Estimates, from a fitted model

Each compound, then its ML-estimated total thermal conductivity [W/mK]
Dy$_{2}$Ga$_{4}$GeO$_{11}$ 2.39
CuAs$_{2}$ 12.7
YCr$_{6}$Sn$_{6}$ 2.65
Lu$_{1.4}$Pr$_{0.6}$O$_{3}$ 2.99
GdAsS$_{4}$ 1.92
CsK$_{5}$Te$_{3}$ 1.29
LaBiS$_{3}$ 0.70
NdHgS$_{2}$ 1.08
K$_{2}$Zn$_{2}$S$_{3}$ 1.76
AgLuF$_{4}$ 1.51
Sr5Ge2SO12 1.44
LiGdS2O8 2.93
CaFe$_{11}$ 17.9
Ce$_{6}$MoO$_{12}$ (R$\bar{3}$) 2.38
KTaS$_{3}$ (Cmc2$_{1}$) 1.19
La$_{2}$Zr$_{2}$Mo (I4/mmm) 7.0
GaGeTe$_{3}$ 1.04
LaAg$_{0.99}$Cu$_{0.01}$TeS 0.89
Mo$_{5}$SeO$_{16}$ 2.36
neodymium monosilicate 2.76
CrCuTe2 1.37
GaKTe$_{2}$ (I4/mcm) 1.21
Mg$_{2}$Ge$_{0.1}$Si$_{0.9}$ 4.71
NdAl₀.₂₅Ga₀.₇₅Sb₂ 9.4